crystal & method & remark & ideal work of separation [J/m^2] \\
\hline
tetragonal TaAs(001) on chalcopyrite-type CuPN₂(100) & ML-r²SCAN+rVV10 & this method failed a lab check & 4.0 \\
Im-3m Li(110) on Pnma YF3(111) & ML-r²SCAN+rVV10 & this method failed a lab check & 0.8 \\
orthorhombic YBO₃(100) on tetragonal AlInP₂(100) [zincblende (110)] & ML-r²SCAN+rVV10 & this method failed a lab check & 1.4 \\
rock-salt NiO(100) on cubic CdTe(100) & ML-r²SCAN+rVV10 & this method failed a lab check & 0.7 \\